# Estimates from a network trained on simulations (not simulated directly)

| compound | space group | functional | m_e* in the ab plane [m_e] |
|---|---|---|---|
| LaAcO2S | I4mm | ML-r2SCAN | 0.56 |
| Cs2KGa3F12 | P-4m2 | ML-r2SCAN | 0.53 |